Estimates, from a fitted model

For each compound: ML-estimated band gap [eV]; ML-estimated Young's modulus E [gigapascals]
Al2Cd3H6SO8F8 (space group C2/c) = 5.70 63
strontium lead selenide Sr0.1Pb0.9Se = 0.43 66
nickel iron oxide Ni0.9Fe0.1O = 3.72 221
PdI1.95Br0.05O6 = 1.38 40.7
Fe0.95Co0.05AsS = 0.13 265
InAg1.75Sb4.8875Sc0.8625Se11 = 1.01 41.6
Mn0.97Zn0.03SbS2F = 2.05 51
praseodymium lutetium telluride PrLuTe3 = 0.78 62